Estimated by a model fitted to DFT

The P_O-O_i complex in monoclinic ZrO2 was studied in surrogate HSE06, where its stabilization energy of the pair in P_O(-1) + O_i(-2) → P_O–O_i(-3) equals 0.04 eV.

An extra O atom between lattice sites and interstitial Fe side by side in 4H-SiC was studied in surrogate HSE06, where its binding energy when E_F lies at the conduction band's bottom equals 0.71 eV.

Within ML-estimated HSE06, substitutional Ag on the Hf site as a nearest neighbour of one O atom in an interstitial position in monoclinic HfO2 is found to have a binding energy (positive if they attract) (Ag_Hf(-3) + O_i(0) → Ag_Hf–O_i(-3)) of 0.62 eV.

Zr at a site normally held by B immediately neighbouring one H atom in an interstitial position in BN in F-43m was studied in estimated HSE06, where its pair binding energy for a Fermi level at the valence band's top equals 0.23 eV.

A K atom occupying a Zr site beside a B atom occupying a Hf site in Hf0.5Zr0.5O2 in hafnia's polar orthorhombic form, with Hf and Zr in alternate (001) planes was studied in ML-predicted HSE06, where its binding energy with pair and constituents neutral equals 2.28 eV.

Within estimated HSE06, interstitial H next to interstitial Li in rutile GeO2 is found to have a reaction energy gain for H_i(+1) + Li_i(+1) + 2 e⁻ → H_i–Li_i(0) of 0.06 eV.

B on Al's site next to interstitial O in α-Al2O3 was studied in surrogate HSE06, where its binding energy of the +3 complex equals 0.96 eV.

A complex of Si in place of one C atom and Ti replacing a C atom in diamond was studied in ML-HSE06, where its binding energy (positive if they attract) (Si_C(0) + Ti_C(-1) → Si_C–Ti_C(-1)) equals -1.41 eV.

Sc at a site normally held by Hf and Cu at an interstitial site side by side in HfSiO4 in I41/amd was studied in estimated HSE06, where its binding energy with pair and constituents neutral equals 6.48 eV.

Within surrogate HSE06, the Ge_Ga-Mo_Ga pair in zinc-blende GaAs is found to have a complex binding energy, Ge_Ga(+1) + Mo_Ga(-1) → Ge_Ga–Mo_Ga(0) of 0.31 eV.

Within ML-HSE06, the Li_Mg-Cr_i pair in periclase (MgO) is found to have a complex binding energy with E_F at the valence band's top of 1.49 eV.

A complex of S on the O site and Y in place of one Ga atom in monoclinic Ga2O3 was studied in ML-HSE06, where its charge-conserving binding energy for S_O(0) + Y_Ga(0) → S_O–Y_Ga(0) equals -0.36 eV.

The first-neighbour pair formed by interstitial Si and a single H interstitial in β-Si3N4 in P63/m was studied in ML-predicted HSE06, where its Fermi-level-dependent binding energy at mid-gap equals 2.29 eV.

Within ML-HSE06, Mg on Ga's site next to interstitial O in wurtzite GaN is found to have a binding energy (positive if they attract) (Fermi level at the valence band's top) of 1.3 eV.

A complex of a Mg_Si substitution and Nb at a Si site in alpha-quartz SiO2 in P3221 was studied in ML-estimated HSE06, where its binding energy (positive if they attract) (Mg_Si(-2) + Nb_Si(0) → Mg_Si–Nb_Si(-2)) equals 0.35 eV.

A C_Ti substitution paired with a nitrogen interstitial in anatase TiO2 was studied in surrogate HSE06, where its binding energy (positive if they attract) (C_Ti(0) + N_i(+1) → C_Ti–N_i(+1)) equals 1.78 eV.

Within ML-estimated HSE06, Ta in place of one Sn atom next to a Ta atom occupying a Sn site in rutile SnO2 is found to have a complex binding energy for total charge +2 of -0.21 eV.

One La atom in place of a host In atom adjacent to Si occupying one O site in cubic In2O3 was studied in surrogate HSE06, where its charge-conserving binding energy for La_In(0) + Si_O(+1) → La_In–Si_O(+1) equals 0.41 eV.

The nearest-neighbour pair of one Li atom in an interstitial position and the Mn-on-Al substitution in wurtzite AlN in P63mc was studied in ML-predicted HSE06, where its binding energy with the Fermi level at the valence band's top equals -1.07 eV.

Ta on In's site next to interstitial K in In0.5Ga0.5As, with In and Ga in alternate (001) planes (the real alloy is mostly random) was studied in ML-estimated HSE06, where its fixed-charge binding energy for Ta_In(+2) + K_i(+1) → Ta_In–K_i(+3) equals -0.53 eV.

The Ag_Ga substitutional defect with substitutional Sn on the Ga site as its nearest neighbour in zinc-blende GaP was studied in ML-estimated HSE06, where its binding energy of the 0 complex equals 0.4 eV.

A complex of a Nb_In substitution and Ti at a Zn site in InGaZnO4 in P2/m (an ordered alloy) was studied in ML-estimated HSE06, where its binding energy with pair and constituents neutral equals -0.92 eV.

Within estimated HSE06, the nearest-neighbour configuration of N at a site normally held by Ge and the Mn_i defect in SiGe, ordered as zinc blende (the real alloy is random) is found to have a Fermi-level-dependent binding energy at the valence band's top of 0.92 eV.